Machine-learning estimates for materials that may not exist (not first-principles results)

Within ML-r2SCAN+rVV10, TlPHS3 in C2/m, monoclinic (T/K = 300) is found to have a kL (no isotope scattering) of 0.57 W/mK.
Sc3VO8 in P1 (at 300 K) was studied in ML-DFT (r2SCAN), where its kL (no isotope scattering) equals 3.5 W/mK.
Within ML-r2SCAN+rVV10, Cu2CaGeTe2Se2 in C2, monoclinic is found to have a Tr(κL)/3 of the isotopically pure material at 300 K (BTE, r2SCAN functional) of 1.25 W/mK.
Ba2NdMoO6 in C2/m, monoclinic (T/K = 300) was studied in ML-r2SCAN+U, where its kL (no isotope scattering) equals 1.69 W/mK.
Ra2ScRuO6 in Fm-3m, cubic (T/K = 300) was studied in ML-DFT (r2SCAN), where its kL (no isotope scattering) equals 8.7 W/mK.
Within ML-DFT (r2SCAN), Y2Ti4O11 in R-3c, rhombohedral is found to have a Tr(κL)/3 of the isotopically pure material at 300 K (BTE, r2SCAN functional) of 2.31 W/mK.
KSrMgSi5P3 in Pnma, orthorhombic (temperature: 300) was studied in ML-r2SCAN+rVV10, where its Tr(κL)/3 of the isotopically pure material at 300 K (BTE, r2SCAN functional) equals 2.48 W/mK.
Within ML-r2SCAN+rVV10, Cs2Ni3S4 in Ibam (at 300 K) is found to have a kL (no isotope scattering) of 2.63 W/mK.
Within ML-DFT (r2SCAN), Li2CoGeS4 in C2/c, monoclinic is found to have a Tr(κL)/3 of the isotopically pure material at 300 K (BTE, r2SCAN functional) of 5.3 W/mK.
Na3Al4In2As7 in Pnma, orthorhombic (T/K = 300) was studied in ML-DFT (r2SCAN), where its kL (no isotope scattering) equals 1.39 W/mK.
ReAlSi in P4/nmm (temperature: 300) was studied in ML-DFT (r2SCAN), where its Tr(κL)/3 of the isotopically pure material at 300 K (BTE, r2SCAN functional) equals 25.5 W/mK.
Within ML-r2SCAN+rVV10, BaSiAs2 in I-42d, tetragonal (T/K = 300) is found to have a kL (no isotope scattering) of 1.63 W/mK.
Within ML-r2SCAN+rVV10, Be3H4S in P3m1, trigonal (temperature: 300) is found to have a Tr(κL)/3 of the isotopically pure material at 300 K (BTE, r2SCAN functional) of 33 W/mK.
Li3Ag15IBr17 in C2/c, monoclinic (T/K = 300) was studied in ML-r2SCAN+rVV10, where its kL (no isotope scattering) equals 0.259 W/mK.
Within ML-DFT (r2SCAN), Pb3Sb4O9 in R3m, rhombohedral (temperature: 300) is found to have a Tr(κL)/3 of the isotopically pure material at 300 K (BTE, r2SCAN functional) of 0.64 W/mK.
dithorium oxide phosphate in Cmce, orthorhombic (T/K = 300) was studied in ML-DFT (r2SCAN), where its kL (no isotope scattering) equals 2.61 W/mK.
Within ML-r2SCAN+U, Mn2NiB3O9 in P-3, trigonal (T/K = 300) is found to have a kL (no isotope scattering) of 16.4 W/mK.
Within ML-r2SCAN+U, Ba2FeInO5 in C2/c, monoclinic (T/K = 300) is found to have a kL (no isotope scattering) of 2.19 W/mK.
Within ML-r2SCAN+U, elpasolite Rb2NaCrF6 (T/K = 300) is found to have a kL (no isotope scattering) of 2.24 W/mK.
BeSnAs2 in Pna21, orthorhombic (T/K = 300) was studied in ML-r2SCAN+rVV10, where its kL (no isotope scattering) equals 22.2 W/mK.
Within ML-DFT (r2SCAN), CsNa2Sb in Pmmn (temperature: 300) is found to have a Tr(κL)/3 of the isotopically pure material at 300 K (BTE, r2SCAN functional) of 0.76 W/mK.
Within ML-DFT (r2SCAN), NaGd2RuO6 in I-42m, tetragonal (T/K = 300) is found to have a kL (no isotope scattering) of 2.93 W/mK.
CaHf2O4 in Pbcm (at 300 K) was studied in ML-r2SCAN+U, where its kL (no isotope scattering) equals 9.6 W/mK.
Ba2ZnTe2F2 in P-4m2, tetragonal (T/K = 300) was studied in ML-DFT (r2SCAN), where its kL (no isotope scattering) equals 2.99 W/mK.